# Output of a DFT surrogate for real and hypothetical materials (not simulated directly)

At the ML-r2SCAN+rVV10 level, Y₂TeSe₂ (Immm) (at a temperature of 300 K) shows a κ_lat without phonon-isotope scattering of 5 W/mK.